# Machine-learning estimates for materials that may not exist (not first-principles results)

Within ML-r²SCAN+rVV10, the (110) surface of Cu2ZnSnTe2S2 (P1) is found to have a surface energy of 0.5 J/m2. Within an ML model of a dielectric-dependent hybrid + spin-orbit coupling, PbHf0.25Ti0.75O3/LaScO3 on KTaO3(001) (remark: this method failed a lab check) is found to have a hole barrier from the first layer into the second of 0.9 eV. The (110) surface of Rb4Ga3Si3O12Br (P-43n) (from the bulk band edges) was studied in ML-r2SCAN, where its ionization energy equals 6.6 eV. CoSn(BO3)2 (#2) was studied in ML-HSE06, where its predicted band gap equals 4.3 eV. CuAu3Ga2In2Te8 (#81) (temperature: 300) was studied in ML-r2SCAN, where its mean lattice thermal conductivity with one isotope of each element at 300 K by the Boltzmann equation in r2SCAN equals 0.4 W/(m K). Within ML-r2SCAN, Zn2AlO4 (#91) is found to have a shear modulus of 64 GPa. Within ML-HSE06, Ga(SO4)F (C2/c) is found to have a predicted band gap of 6.5 eV. Within ML-r²SCAN with HSE06 band edges, a Cr-for-Mg substitution in wurtzite-derived Mg2PN3 (remark: further charges may be stable) is found to have a transition level above valence band (0/-1) of 4.1 eV. Within ML-r²SCANh, Ca12Al14O33 (I-4) is found to have a predicted band gap of 3.1 eV. LaNi2Sn2(0 0 1) surface (#129) was studied in ML-RPBE, where its work function equals 3.3 eV. Within ML-r2SCAN, an isolated La solute atom in zirconium (Zr) (#223) is found to have a heat of solution from its element of 0.6 eV. Bi2S5 (#1) was studied in ML-HSE06, where its electronic permittivity equals 9. Within ML-r2SCAN, NaSmSe2 (#166) is found to have a mean electron mass of 0.5 m_e. Sb(0001) on Ni2B(101) (CuAl2 structure) was studied in ML-r²SCAN+rVV10 (remark: this method failed a lab check), where its work of separation equals 2.0 J/m². the interface of Ca0.5Pb0.5Zr0.5Sn0.5O3 with Ba0.5Pb0.5Zr0.5Hf0.5O3 (substrate: Ba0.5Pb0.5Zr0.5Hf0.5O3(001)) was studied in an ML model of a dielectric-dependent hybrid + spin-orbit coupling (remark: this method failed a lab check), where its hole barrier from the first layer into the second equals 0.3 eV. Al2Ge2O7(1 1 -1) surface (#15) was studied in ML-r2SCAN, where its ionization energy equals 8.1 eV.